A fitted model's guesses for possibly hypothetical materials.

formula, symmetry, system, functional, surface energy per unit area [J m⁻²]
V2Mg3Pb3, No. 193, (0001) face, ML-r2SCAN meta-GGA, 0.6